Estimated by a model fitted to DFT

{"compound": "rock-salt NTi", "system": "vacancy-assisted diffusion of substitutional O on Ti sites", "method": "estimated r2SCAN meta-GGA", "migration barrier [eV]": 4.23}